Estimated by a model fitted to DFT

* tetragonal LuPO4 (110) grown on NaCl-type KH (100): estimated r2SCAN+rVV10 work of separation 0.32 J/m²
* Im-3m W(111) on P4/mbm Nb3B2(100): estimated r2SCAN+rVV10 work of separation 5.65 J/m²
* orthorhombic Cu3Sn (100) grown on cubic ThO2 (111): estimated r2SCAN+rVV10 (remark: this method failed a lab check: work of separation) work of separation 0.65 J/m²
* cubic Rb2TeCl6 (100) grown on tetragonal K2PdCl4 (001): estimated r2SCAN+rVV10 work of separation 0.53 J/m²